Surrogate-model predictions

At the ML-predicted r2SCAN+rVV10 level, a rutile IrO2(101)/hexagonal WN(10-12) junction shows an ideal work of separation (W_sep) of 4.95 J/m².